{"compound": "Ru₂Pt₄Br₉Cl₃", "space_group": "No. 146", "method": "ML-r2SCAN+rVV10", "E_f [eV per atom]": -0.4}
{"compound": "CaIn₅O₈", "space_group": "No. 166", "method": "ML-r2SCAN", "E_f [eV per atom]": -1.9}
{"compound": "calcium dialuminate (100) [C2/c] grown on magnesium telluride (101̄0) [P6₃mc]", "method": "ML-r2SCAN+rVV10", "remark": "this method failed a lab check", "work of separation W_sep [J/m2]": 0.8}
{"compound": "Sr₄Bi₂CuMg", "space_group": "No. 187", "method": "ML-r2SCAN+rVV10", "shear elastic modulus [GPa]": 14}